Estimated by a model fitted to DFT

formula, method, remark, separation work [J/m2]
MgAg(110) [Pm-3m] on InGaSb2(001) [P-4m2] [zincblende (100)], ML-r2SCAN+rVV10, this method failed a lab check: work of separation, 1.11